At the ML-r²SCAN+rVV10 level, bilayer ZnI2 (remark: this method failed a lab check) shows a work of separation of 0.189 J/m². According to ML-HSE06 with spin–orbit coupling, InP0.625As0.375/Ga0.3125Al0.6875Sb on a (001) InP substrate (remark: this method failed a lab check) has an electron barrier from the first layer into the second of 0.76 eV.